Approximate values: calculated results with some random noise added.

System: Si on Sc's site next to a vacancy of Sc in cubic Sc2O3 (Ia-3); functional: approximate HSE06; binding energy for neutral pair from neutral constituents (> 0 is attractive): 4.78 eV.
The table lists the approximate HSE06 binding energy for neutral pair from neutral constituents (> 0 is attractive) for a Cu interstitial neighboring an Al substitutional in silicon-I as 1.3 eV.
Using approximate r2SCAN, we find that the highest saddle-point energy for solute jumps for vacancy-mediated Re diffusion on the Ag sublattice in fcc elemental silver (remark: The lowest form has the vacancy as far from the guest as the definition allows, so they may repel, and be kept together only by the definition) is 1.5 eV.
Approximate HSE06 binding energy for neutral pair from neutral constituents (> 0 is attractive) for Hf on Al's site next to Si on Al's site in rhombohedral LaAlO3 (R-3c): about 0.00 eV.
What does approximate HSE06 give for the metastable (+1/0) thermodynamic transition level below the conduction band edge of antisite P on the In sublattice neighboring P-site N in zinc-blende indium(III) phosphide? 1.2 eV.
The predicted segregation energy from bulk GaN for Mn_Al or Mn_Ga at the Al0.25Ga0.75N/GaN(0001) interface (2.85×10¹⁴ per cm²), using approximate r2SCAN, is 0.0 eV.
For reference, the approximate r²SCAN+rVV10 with HSE06 band edges Ev(SnSe2) - Ev(BiITe) for BiITe on SnSe2 (remark: this method failed a lab check: barrier for holes) is -0.95 eV.
The approximate HSE06 prediction for the dopant segregation energy (interface minus Si bulk) of interstitial chlorine at the interface of germanium grown on (111)-oriented silicon (1.95×10¹⁴ per cm²) (remark: another sort of site lies lower) is about -0.24 eV.
According to approximate PBE0, the (+2/0) thermodynamic transition level above the valence band edge for an oxygen divacancy in alpha-quartz germania (P3121) (remark: v_O–v_O(+2) may not be converged) equals 3.08 eV.
According to approximate r2SCAN, the energy on the substitutional site in the first atomic layer of Si relative to the main interface site for Sn in place of Ge or Si at the interface of Ge on Si(110) (1.59×10¹⁴ per cm²) equals 0.04 eV.
With approximate HSE06, the segregation energy from bulk Al0.25Ga0.75N for substitutional As on the N site at the Al0.25Ga0.75N/GaN(0001) interface (2.85×10¹⁴ per cm²) is about -0.32 eV.
For the Cr (100)/1L MoS2 junction (remark: the sheet didn't stay whole), approximate r²SCAN+rVV10 gives the energy per unit area to separate the interface into unrelaxed slabs as 3.2 J/m^2.
